Estimates, from a fitted model

For each compound: ML-estimated band gap [electron-volts]; ML-estimated formation enthalpy per atom [eV atom⁻¹]; ML-estimated Debye characteristic temperature [K]; ML-estimated melting temperature [K]; ML-estimated dielectric constant
Bi2Se2O = 0.64 -0.65 178 990 146
barium niobium oxide (BaNb4O11) = 3.3 -2.99 394 1700 76
CsNdTe3O8 = 3.4 -1.85 232 1200 16.7
K6Na2Pr2Hg9Se16 = 1.7 -0.93 146 1000 15.1
Ag2Si(AsS3)2 = 2.3 -0.35 204 780 13.4
cesium lanthanum tin sulfide (CsLaSnS4) (P212121, no. 19) = 3.0 -1.51 182 1300 11.2
Pr-Ni-Bi-Sn compound PrNi0.92Bi0.92Sn0.08 = 0.07 -0.76 234 1500 25.4
magnesium titanium gallium oxide (MgTiGa2O6) = 3.9 -2.71 607 1800 17.5
TlCe2Se3Cl (P21/m, no. 11) = 1.7 -1.94 191 1500 18.8
cesium chromium sulfide (CsCr3S5) = 1.3 -1.05 311 1600 12.2
Hf2Se4Br25Cl = 2.4 -0.64 118 470 6.7
rubidium gold selenide (RbAuSe2) = 1.4 -0.61 131 850 10.4
RbTmGeS4 (P212121, no. 19) = 3.1 -1.46 217 1300 10.4
Rb4Ba(SiSe3)2 = 2.9 -1.37 161 1100 8.6
KLa0.3Sb0.7S2 = 2.1 -1.19 212 1000 19.0
Bi3Se2P0.04N0.96O11 = 3.6 -1.02 227 900 23.7